ML-r2SCAN+rVV10 gives ZrHTeI [R3m, no. 160] a c-axis electron effective mass of 0.63 m_0.
ML-r2SCAN gives Zr2RuAgAl4 [Amm2] a CIELAB lightness L* of 77.5.
ML-r2SCAN predicts that CaAuGa [Pnma] has an estimated band gap with SOC of 0.00 eV.
ML-r2SCAN shifted to the HSE06 gap predicts that BaRu2Os5F22 [Fmmm, no. 69] has a n(0) of 1.95.
ML-r2SCAN gives scheelite ErVO4 (at T = 300 K) a frequency at which the normalised accumulated lattice thermal conductivity reaches 50% of 66.9 1/cm.
ML-r2SCAN predicts that Zr2Mn12P7 [P-6, no. 174] has a product of resistivity and electron mean free path along the most favourable axis of 27.8 ×10⁻¹⁶ Ω m².
ML-r2SCAN gives Hf3GeSi2O12 [I4_1/a, no. 88] an energy spacing of the two uppermost valence bands of 0.000 eV.
ML-r2SCAN predicts that LuDyCO [R-3m, no. 166] has a hole polaron coupling constant (Froehlich alpha) of 1.02.
ML-r2SCAN shifted to the HSE06 gap gives CdFe2Te4 [Pmmm] an estimated absorption threshold measured from the band-gap energy of 0.267 eV.
ML-r2SCAN predicts that HfLi2 [I41/amd] has an elastic stiffness constant C13 of 24 GPa.
ML-r2SCAN predicts that the (001) surface of YPd4ZnIn2 [Pnma] has a directionally averaged tensile surface stress of 0.99 N/m.
ML-r2SCAN shifted to the HSE06 gap predicts that Ba2CaLa2CuF14 [C2/c, no. 15] has a n(0) of 1.502.